Machine-learning estimates, not calculations

crystal, case, theory, result
ferroelectric orthorhombic HfO₂, substitutional B on the Hf site next to substitutional Nb on the Hf site, ML-estimated HSE, pairing energy (positive = bound) for neutral pair from neutral constituents 3.27 eV
alpha-BeO, vacant O site next to an interstitial Fe atom, estimated HSE, pairing energy (positive = bound) for Fermi level in the middle of the gap 2.01 eV